Predictions of a model fitted to DFT for real and hypothetical materials (not first-principles results).

ML-r2SCAN+rVV10 predicts that amorphous silicon boron oxynitride (B/(Si+B) = 0.18, N/(N+O) = 0.07) (remark: a learned potential made the glass) has a material density of 2.19 g/cm^3.
ML-r2SCAN+rVV10 predicts that a-Zr₀.₇₆Ti₀.₂₄O₂ (remark: a learned potential made the glass) has a material density of 5.18 g/cm^3.
ML-r2SCAN+rVV10 predicts that a-Ti₀.₅₅Te₀.₃₃La₀.₁₂O₁.₉₄ (remark: a learned potential made the glass) has a material density of 4.83 g/cm^3.
ML-r2SCAN+rVV10 predicts that amorphous Al45Sn27Zn17As11 oxide (remark: a learned potential made the glass) has a material density of 4.84 g/cm^3.
ML-r2SCAN+rVV10 gives amorphous Sb46Ge5Se49 (remark: a learned potential made the glass) a material density of 5.34 g/cm^3.
ML-r2SCAN+rVV10 gives a-Hf₀.₃₉Ge₀.₂₅Nb₀.₂Si₀.₁₆O₂.₁ (remark: a learned potential made the glass) a material density of 5.68 g/cm^3.
ML-r2SCAN+rVV10 gives amorphous Ga23Ge4Te73 (remark: a learned potential made the glass) a material density of 5.43 g/cm^3.
ML-r2SCAN+rVV10 gives a-In₀.₈₁Zn₀.₀₇Ge₀.₀₇Mg₀.₀₅O₁.₄₈ (remark: a learned potential made the glass) a material density of 6.54 g/cm^3.
ML-r2SCAN+rVV10 predicts that a-Ga₀.₁₆Sb₀.₀₅P₀.₁₉Se₀.₆ (remark: a learned potential made the glass) has a material density of 4.26 g/cm^3.
ML-r2SCAN+rVV10 predicts that amorphous Sb20In21Se59 (remark: a learned potential made the glass) has a material density of 5.39 g/cm^3.
ML-r2SCAN+rVV10 predicts that a-Ca₀.₈₅Al₀.₁₅O₁.₀₇ (remark: a learned potential made the glass) has a material density of 2.93 g/cm^3.
ML-r2SCAN gives Co₀.₅₁Fe₀.₂Ta₀.₀₇B₀.₂₂ metallic glass (remark: a learned potential made the glass) a material density of 9.09 g/cm^3.